| Formula | Functional | Remark | Work of separation (WoS) [J m⁻²] |
|---|---|---|---|
| P4/nmm Ta2Se(001) on P42/mnm MgSb2O6(001) | ML-r2SCAN+rVV10 | this method failed a lab check | 0.8 |
| Rb2HgO2(001)/ZrTe(10-10) interface | ML-r2SCAN+rVV10 | this method failed a lab check | 0.3 |
| Cu2HgGeS4(001)/SrBi2Ta2O9(100) interface | ML-r2SCAN+rVV10 | this method failed a lab check | 0.6 |
| SrO2(001)/AlSb(110) interface | ML-r2SCAN+rVV10 | this method failed a lab check | 1.4 |
| hexagonal MoTe2(0001)/SiSe2(110) interface | ML-r2SCAN+rVV10 | this method failed a lab check | 0.2 |
| TiRe(111)/hexagonal Si3N4(0001) interface | ML-r2SCAN+rVV10 | this method failed a lab check | 4.0 |
| ThIr5(10-10)/AlInN2(010) [wurtzite (10-10)] interface | ML-r2SCAN+rVV10 | this method failed a lab check | 3.1 |
| TiN(100)/InF3(0001) interface | ML-r2SCAN+rVV10 | this method failed a lab check | 1.5 |
| Fm-3m Pb(111) on Fm-3m HgPo(100) | ML-r2SCAN+rVV10 | this method failed a lab check | 0.8 |
| LaSF(001)/Ba2ZnN2(001) interface | ML-r2SCAN+rVV10 | this method failed a lab check | 0.6 |
| Y2BiO2(001)/AlF3(01-12) interface | ML-r2SCAN+rVV10 | this method failed a lab check | 1.3 |
| RbTmO2(0001)/ScB2(10-11) interface | ML-r2SCAN+rVV10 | this method failed a lab check | 0.4 |
| P4/mmm Sr2Nb5O9(001) on F-43m ZnTe(100) | ML-r2SCAN+rVV10 | this method failed a lab check | 0.9 |
| Ir2Si(010)/Ga2AsP(112) [zincblende (110)] interface, lattice match 2 | ML-r2SCAN+rVV10 | this method failed a lab check | 2.5 |
| YNi2(111)/Sr3P4(010) interface | ML-r2SCAN+rVV10 | this method failed a lab check | 2.2 |
| BaZrO3(110)/PdP2O6(210) interface | ML-r2SCAN+rVV10 | this method failed a lab check | 1.8 |
| Pm-3m BaSnO3(100) on P-4m2 InGaAs2(100) [zincblende (110)] | ML-r2SCAN+rVV10 | this method failed a lab check | 1.0 |
| I41/a SrZnF4(001) on R3c BiFeO3(11-20) | ML-r2SCAN+rVV10 | this method failed a lab check | 1.5 |
| Mg2Ge(111)/AlGaN2(100) [wurtzite (11-20)] interface | ML-r2SCAN+rVV10 | this method failed a lab check | 1.4 |
| TiN(100)/BiSe2(10-1) interface, lattice match 2 | ML-r2SCAN+rVV10 | this method failed a lab check | 1.1 |
| Bi(0001)/K2PtCl6(111) interface | ML-r2SCAN+rVV10 | this method failed a lab check | 0.3 |
| Fm-3m PbTe(100) on Pm-3m PbTiO3(110) | ML-r2SCAN+rVV10 | this method failed a lab check | 0.5 |
| Nb3Te4(10-10)/Yb(110) interface | ML-r2SCAN+rVV10 | this method failed a lab check | 1.8 |
| Si(100)/MgTe2(100) interface | ML-r2SCAN+rVV10 | this method failed a lab check | 1.1 |